ML-r²SCAN gives Zr3Ir2AuAl3 (P-62m) a universal anisotropy index of 1.03.
ML-r²SCAN gives AcS (Fm-3m) a universal anisotropy index of 2.9.
ML-r²SCAN predicts that Ni7Mo3 (P-43m) has a universal anisotropy index of 0.202.
ML-r²SCAN predicts that YPt4Al6 (I-42m) has a universal anisotropy index of 0.147.
ML-r²SCAN gives La2Ir3Cu (P63/mmc) a universal anisotropy index of 0.78.
ML-r²SCAN gives Li4Sc6Pd3Pt10 (P4_2/mnm) a universal anisotropy index of 0.44.
ML-r²SCAN gives La8Ga2Pt (C2/m) a universal anisotropy index of 1.31.
ML-r²SCAN predicts that Y3PO7 (C222_1) has a universal anisotropy index of 0.279.
ML-r²SCAN gives TbPdSn (P6_3/mmc) a universal anisotropy index of 0.44.
ML-r2SCAN+U gives Zr9O17 (P-1) a universal anisotropy index of 0.50.
ML-r²SCAN predicts that Y2Sc2Ir2O11 (Imm2) has a universal anisotropy index of 0.117.
ML-r²SCAN predicts that RhGa2 (Fm-3m) has a universal anisotropy index of 0.99.
ML-r²SCAN predicts that Mg8Si8Ir7PdPt8 (F-43m) has a universal anisotropy index of 0.091.
ML-r²SCAN predicts that Tm2SnSi3 (C222_1) has a universal anisotropy index of 0.271.
ML-r2SCAN+U predicts that Mn3Ga4V6O24 (Pc) has a universal anisotropy index of 0.219.
ML-r²SCAN predicts that Ca2Zr5TiN9 (P2/m) has a universal anisotropy index of 0.061.
ML-r²SCAN gives Y3Mg3SiPdZn (Cm) a universal anisotropy index of 0.81.
ML-r²SCAN predicts that CaHfPtAl (R3m) has a universal anisotropy index of 1.32.
ML-r2SCAN+rVV10 gives La4N2Se3 (C2/m) a universal anisotropy index of 1.29.
ML-r²SCAN predicts that HfNbSb (I4/mmm) has a universal anisotropy index of 7.3.
ML-r2SCAN+U predicts that Ba2MnPuO6 (Fm-3m) has a universal anisotropy index of 0.143.
ML-r²SCAN predicts that ZrNbTl (Imma) has a universal anisotropy index of 0.64.
ML-r2SCAN+U gives Ba2Fe2GeO7 (Cc) a universal anisotropy index of 0.47.
ML-r²SCAN predicts that ScMg2Si2 (P4/mbm) has a universal anisotropy index of 0.238.
ML-r²SCAN predicts that Ti2InW3N4 (P4/mmm) has a universal anisotropy index of 1.75.
ML-r²SCAN predicts that Y3Mg7Rh4 (C2/m) has a universal anisotropy index of 1.00.
ML-r²SCAN predicts that MgBe24Nb2ZnCu (P31m) has a universal anisotropy index of 0.067.
ML-r2SCAN+rVV10 predicts that La5Pb2NTe (Amm2) has a universal anisotropy index of 0.56.
ML-r2SCAN+rVV10 gives K2B12I12 (R-3) a universal anisotropy index of 1.21.
ML-r²SCAN gives MgBi2O5 (Pbca) a universal anisotropy index of 0.35.
ML-r²SCAN gives Y5Sc16Al6Cu9 (C2/m) a universal anisotropy index of 0.56.
ML-r²SCAN predicts that NbFeGeC (P-3m1) has a universal anisotropy index of 0.229.